Output of a DFT surrogate for materials that may not exist (not calculations)

ML-r²SCAN run on ScPS (P4/nmm) finished: reflectivity at 650 nm = 44.8 %